According to ML-DFT (PBEsol), Mg3TiLa in P63/mmc has a compression modulus of 44.6 GPa.

According to ML-r2SCAN+rVV10, bilayer MnSb2Te4 (remark: this method failed a lab check) has a work of separation of 0.314 J m⁻².

According to ML-r2SCAN meta-GGA, the interface between LaRh3 and ZnSe(110) has an areal energy density of the interface of -0.55 J m⁻².

At the ML-HSE06 hybrid DFT level, the point defect Cr_{Be} in Be2MgS3 in Imm2 (remark: further charges may be stable) shows a trap level Et − Ev (0/+) of 1.10 eV.

At the ML-HSE06 hybrid DFT level, amorphous Al58Y25Si17 oxide (remark: a learned potential made the glass) shows an estimated electronic gap counting tail states of 5.44 eV.

At the ML-r2SCAN meta-GGA level, the (100) ordered Mg0.8Hg0.2S surface in I4/m shows a surface formation energy of 0.46 J m⁻².

At the ML-r2SCAN with HSE06's shift level, a-Mg21.6Si10.2P7.5O60.7 (remark: a learned potential made the glass; this method failed a lab check) shows an estimated Tauc gap of 6.10 eV.

At the ML-r2SCAN+rVV10 level, a-Sc42.7B2.7O27.3N27.3 (remark: a learned potential made the glass) shows an E of 145 GPa.

According to ML-r2SCAN meta-GGA, Re in Al at 900 K has a ΔG_seg (bulk → GB) of -0.29 eV.

At the ML-r2SCAN meta-GGA level, a-Al2O3 covered by largely disordered Zr3Rh (remark: a learned potential made the glass) shows an ideal work of separation with unrelaxed surfaces of 3.91 J m⁻².

At the ML-r2SCAN meta-GGA level, Hf2SrCd2O7 in I4/mmm (remark: without LO-TO splitting) shows a highest Γ-point phonon frequency of 747 cm^-1.

According to ML-r2SCAN+rVV10 with HSE06 band edges, the VNi3(101)/As2Te3(100) interface, lattice match 2 (remark: this method failed a lab check) has a φBn of 0.18 eV.

According to ML-r2SCAN+rVV10 with HSE06 band edges, the HfRu(110)/Ba3MgNb2O9(0001) interface (remark: this method failed a lab check) has a φBn of 0.26 eV.

According to ML-r2SCAN with HSE06 band edges, the point defect N_{O} in Sr3SeO6 in Cc (remark: further charges may be stable) has a trap level Et − Ev (-/0) of 2.24 eV.

According to ML-r2SCAN meta-GGA, Cs3W4O12 in Im-3m has a heat of formation of -2.27 eV per atom.

At the ML model of a dielectric-dependent hybrid with spin–orbit coupling level, the interface of β-(Al0.25Ga0.75)2O3 with β-AlIn0.5Ga0.5O3 on a (010) β-Ga2O3 substrate (remark: this method failed a lab check) shows a ΔEv (β-Al0.5Ga1.5O3 relative to β-AlIn0.5Ga0.5O3) of 0.12 eV.

According to ML-r2SCAN+rVV10, amorphous indium-arsenic-selenium (33 at.% In, 38 at.% As and 29 at.% Se) (remark: a learned potential made the glass) has a formation energy E_f of -0.28 eV per atom.

According to an ML model of the study of a defect (r2SCAN, against HSE06's band edges), Co on Sc's site in Sc5Sb3O12 in P21/c (remark: further charges may be stable) has an E_form (mid-gap Fermi level, growth conditions favoring the defect) of 0.41 eV.

According to ML-r2SCAN meta-GGA, largely disordered RhAu on amorphous ZrO2 (remark: a learned potential made the glass) has an ideal work of separation with unrelaxed surfaces of 1.10 J m⁻².

According to ML-r2SCAN meta-GGA, the (10-2) MoNdSrLiO6 surface in P21 has a surface formation energy of 0.87 J m⁻².

According to ML-HSE06 with spin–orbit coupling, the interface of InGaAs (In content 18.75%) with InAsP (P content 31.25%) on a (110) GaP substrate (remark: this method failed a lab check) has a ΔEc (InAs0.6875P0.3125 relative to In0.1875Ga0.8125As) of -0.49 eV.

According to ML-r2SCAN with HSE06 band edges, the point defect S_{Y} in ordered AgYTe0.5S1.5 in C2 (in the growth environment that most promotes this defect) (remark: further charges may be stable) has a defect formation energy with EF halfway between the VBM and CBM of 2.34 eV.

According to ML-r2SCAN meta-GGA, the neutral point defect V_{N} in antiperovskite PdFe3N (under nitrogen-rich conditions) has an energy of formation of 1.00 eV.

According to ML-r2SCAN+rVV10, a-Al17.8Si14.5La4.8O62.9 (remark: a learned potential made the glass) has a formation energy E_f of -3.19 eV per atom.